Surrogate-model predictions

With ML-r2SCAN+rVV10, we obtain for CoGa(110) on a tetragonal GeO2(110) substrate (remark: this method failed a lab check: work of separation) an interfacial work of separation of 1.13 J m⁻².

With ML-r2SCAN+rVV10, we obtain for TaB(010) on a ZrOS(110) substrate (remark: this method failed a lab check: work of separation) an interfacial work of separation of 2.58 J m⁻².

With ML-r2SCAN+rVV10, we obtain for C2/m Ti8Se3(001) on Fddd Sc2Se3(001) (remark: this method failed a lab check: work of separation) an interfacial work of separation of 1.44 J m⁻².

With ML-r2SCAN+rVV10, we obtain for Fe4N(100) on a CaO2(001) substrate (remark: this method failed a lab check: work of separation) an interfacial work of separation of 6.56 J m⁻².

Calculations on Ti3Al(0001) on a Nb2GaC(0001) substrate with ML-r2SCAN+rVV10 yield an interfacial work of separation of 4.75 J m⁻².

Calculations on P-62m Pd2Ge(10-10) on Fddd Sc2Te3(001) with ML-r2SCAN+rVV10 (remark: this method failed a lab check: work of separation) yield an interfacial work of separation of 1.21 J m⁻².

With ML-r2SCAN+rVV10, we obtain for Nb3Pt(110) on an YPd3(110) substrate an interfacial work of separation of 4.26 J m⁻².

With ML-r2SCAN+rVV10, we obtain for Rh(100) on an IrGe4(0001) substrate an interfacial work of separation of 4.27 J m⁻².

With ML-r2SCAN+rVV10, we obtain for Ge(111) on an Ag3PSe4(010) substrate an interfacial work of separation of 1.06 J m⁻².

With ML-r2SCAN+rVV10, we obtain for Y2O3(110) (bixbyite type) with a Ta(110) overlayer (remark: this method failed a lab check: a work of adhesion's change between two substrates) an interfacial work of separation of 1.82 J m⁻².

With ML-r2SCAN+rVV10, we obtain for I-42d ZnGeP2(100) on Fm-3m MgS(100) an interfacial work of separation of 0.44 J m⁻².

With ML-r2SCAN+rVV10, we obtain for InS(100) on a ZnSe(110) substrate an interfacial work of separation of 0.61 J m⁻².

Calculations on YB-ended YB2(11−21) (aluminium diboride type) with a Tl(0001) overlayer with ML-r2SCAN+rVV10 (remark: this method has passed no lab check, and failed one on pairs that react) yield an interfacial work of separation of 1.15 J m⁻².

Calculations on Hf3Al3C5(0001) on an AlP(110) substrate with ML-r2SCAN+rVV10 (remark: this method failed a lab check: work of separation) yield an interfacial work of separation of 2.05 J m⁻².

Calculations on NaBr(100) on a LiZnP(110) substrate with ML-r2SCAN+rVV10 yield an interfacial work of separation of 0.29 J m⁻².

With ML-r2SCAN+rVV10, we obtain for NiGe(001) on an YSi(001) substrate an interfacial work of separation of 2.23 J m⁻².